Estimated by a model fitted to DFT

Compound  Space group  Case  Theory  Remark  Result
monoclinic hafnium dioxide  -  Si–Be complex (Si_Hf–Be_Hf)  ML-predicted HSE06 hybrid DFT  shallow levels aren't counted  (2+/+) double donor level above the valence band 0.4 eV
wurtzite AlN  P63mc  Mn on Al's site next to O on N's site  estimated HSE06 hybrid DFT  shallow levels aren't counted  (2+/+) double donor level above the valence band 0.51 eV
hafnium zirconate (HfZrO4)  Pc  C–La complex (C_i–La_Hf), an ordered alloy  ML-predicted HSE06 hybrid DFT  shallow levels aren't counted  (0/−) acceptor level above the valence band 3.2 eV
2H-MoS2  P63/mmc  Be on Mo's site next to Te on S's site  estimated HSE06 hybrid DFT  shallow levels aren't counted  (0/−) acceptor level above the valence band 0.48 eV
rutile SnO2  P42/mnm  Cu on Sn's site next to interstitial vanadium (V, which isn't a vacancy)  ML-estimated HSE06 hybrid DFT  shallow levels aren't counted  (+/0) donor level above the valence band 1.71 eV
zinc monoxide (ZnO)  -  Li–Mn complex (Li_i–Mn_Zn)  ML-estimated HSE06 hybrid DFT  shallow levels aren't counted  (2+/+) double donor level above the valence band 0.42 eV
rhombohedral lanthanum aluminum oxide  R-3c  Sr–Li complex (Sr_La–Li_La)  ML-estimated HSE06 hybrid DFT  shallow levels aren't counted  (2−/3−) triple acceptor level above the valence band 0.95 eV
beta-trisilicon tetranitride  P63/m  Se–P complex (Se_N–P_Si)  surrogate HSE06 hybrid DFT  shallow levels aren't counted  (2−/4−) transition level above the valence band 5.59 eV
α-quartz silicon(IV) oxide  P3221  Cu–Cu complex (Cu_i–Cu_i)  ML-predicted HSE06 hybrid DFT  shallow levels aren't counted  (3+/2+) triple donor level above the valence band 0.9 eV
wurtzite GaN  P63mc  In on Ga's site next to interstitial Cu  ML-predicted HSE06 hybrid DFT  shallow levels aren't counted  (+/−) transition level above the valence band 3.11 eV
3C-SiC  F-43m  In on C's site next to Mn on Si's site  surrogate HSE06 hybrid DFT  shallow levels aren't counted  (2+/+) double donor level above the valence band 0.34 eV
corundum (aluminium oxide)  -  N–Be complex (N_O–Be_Al)  ML-predicted HSE06 hybrid DFT  shallow levels aren't counted  (−/2−) double acceptor level above the valence band 3.9 eV
magnesium monoxide (MgO)  -  oxygen–magnesium divacancy (Va_O–Va_Mg)  surrogate HSE06 hybrid DFT  shallow levels aren't counted  (+/0) donor level above the valence band 0.41 eV
h-BN  P63/mmc  Li on B's site next to interstitial H  ML-predicted HSE06 hybrid DFT  shallow levels aren't counted  (0/−) acceptor level above the valence band 1.38 eV